Values estimated by a neural network for known or invented materials (not first-principles results)

Tb₃YCu₃SiPt₁₂ (P4mm) by ML-r²SCAN => bulk modulus K 176 GPa
BaV2Se6 (I-43d) by ML-r²SCAN (remark: without LO-TO splitting) => maximum zone-center phonon frequency (no LO-TO splitting) 352 cm⁻¹
Cu₂SnTeS₂ (Cmc2₁) by ML-r²SCAN+rVV10 => predicted band gap 0.15 eV
Dy2ZnS4 (Pnma), Zr on Dy's site by ML-r²SCAN with HSE06 band edges (remark: further charges may be stable; 4f levels left out) => ε(0/1-) − Ev 3.18 eV
CaNiIr₂Ga₄ (R3̄m), (011̄5) surface by ML-r²SCAN => surface energy 1.15 J m-2
Sr₃O₄ (P2₁) by ML-HSE06 => predicted band gap 4.61 eV
BaInAlTe₄ (C222₁) by ML-r²SCAN => static dielectric constant ε0 11.2
Hf3Ge2 on GaN(10-10) by ML-r²SCAN with HSE06 band edges (remark: this method failed a lab check) => n-type barrier height 0.66 eV
Ga₇BN₈ (Cm), Cr_{Ga} defect, in the growth that favours it most by ML-r²SCAN with HSE06 band edges (remark: further charges may be stable) => defect formation energy at mid-gap 1.08 eV
TiNi on AlGaN2(0001) by ML-r²SCAN with HSE06 band edges (remark: this method failed a lab check) => n-type barrier height 0.98 eV
MnZrS₄ (P2/m) by ML-r²SCAN (remark: without LO-TO splitting) => maximum zone-center phonon frequency (no LO-TO splitting) 354 cm⁻¹
CsLaS2 (R-3m) by ML-r²SCAN and r²SCAN+rVV10 => static dielectric constant ε0 12.2
a-Si–Sr–O–N (24.3 at.% Si, 16.9 at.% Sr, 45.9 at.% O and 13 at.% N) by ML-r²SCAN (remark: a learned potential made the glass) => formation energy per atom -2.68 eV/atom
Ge₆H₃₄B₂₀N₂O₂ (P1̄) by ML-r²SCAN+rVV10 => mh* 6.6 m_0
Bi2Sb3P3 (P1), (21-3) surface by ML-r²SCAN+rVV10 => surface energy 0.47 J m-2
CaMgO₂ (P4/mmm) by ML-r²SCAN => mh* 1.23 m_0
Nd2HgS4 (C2/m) by ML-DD-r²SCANH with spin-orbit coupling (remark: 4f levels left out) => predicted band gap 3.20 eV
TaCuMo₂S₃O₁₆ (P2₁/c) by ML-HSE06 => ε∞ 3.51
CdOsTeO₆ (P3̄1c) by ML-r²SCAN => formation energy per atom -1.10 eV/atom
cubic Ir(111) on a tetragonal NbAs(103) substrate by ML-r²SCAN+rVV10 (remark: this method failed a lab check) => work of separation 3.39 J m-2
a-InAlSbS (atomic ratio In:Al:Sb:S = 38:12:23:27) by ML-r²SCAN+rVV10 (remark: a learned potential made the glass) => formation energy per atom -0.43 eV/atom
Nb₂PdSe₆ bilayer by ML-r²SCAN+rVV10 (remark: this method failed a lab check) => work of separation 0.355 J m-2
Cr(110) on YB6(111) (calcium hexaboride structure) by ML-r²SCAN+rVV10 (remark: this method failed a lab check) => work of separation 3.16 J m-2
ThMgAu₂Al (P4/nmm) by ML-r²SCAN => plasma frequency 4.32 eV